Values estimated by a neural network for possibly hypothetical materials

Task: estimate the ML-r²SCAN+U result for orthorhombic ScInFe2O6 (#25).
Answer: maximum atomic magnetic moment μ_max 3.9 μB

Task: estimate the ML-r²SCANh result for orthorhombic Nd3ReO7 (#63) (remark: 4f levels left out).
Answer: estimated E_gap with SO coupling 1.25 eV